a potassium (110)/rhenium trioxide (110) (rhenium trioxide type) stack was studied in ML-r2SCAN+rVV10 (remark: this method failed a lab check), where its W_sep equals 1.78 J/m².